Estimates for ideal, clean interfaces

formula & method & remark & work of separation (WoS) [J m-2] \\
\hline
P42/mbc SeO2(100) on Pmc21 AlGaN2(100) [wurtzite (11-20)] & surrogate r²SCAN+rVV10 & - & 0.9 \\
film of Fm-3m holmium monosulfide (100) on Pm-3m lanthanum tristannide (100) & surrogate r²SCAN+rVV10 & - & 1.2 \\
Fm-3m GeTe(110) on F-43m GaAs(110) & surrogate r²SCAN+rVV10 & - & 0.8 \\
Cmcm YGe(111) on P-4m2 AlGaAs2(001) [zincblende (100)] & surrogate r²SCAN+rVV10 & this method failed a lab check: work of separation & 1.3 \\
film of P6$_3$/mmc ruthenium(0001) on P4$_2$/mnm ruthenium dioxide (100) & surrogate r²SCAN+rVV10 & - & 2.9 \\
film of P6$_3$mc KSnAs(10-10) on P6$_3$/mmc SrCuAs(10-10) & surrogate r²SCAN+rVV10 & - & 0.8 \\
film of P4/mmm iron palladium (101) on P6$_3$/mmc titanium monoselenide (10-10) & surrogate r²SCAN+rVV10 & - & 1.9 \\
film of P6$_3$/mmc Pt$_2$Si$_3$(10-10) on Fdd2 Sr$_3$As$_4$(110) & surrogate r²SCAN+rVV10 & this method failed a lab check: work of separation & 1.2 \\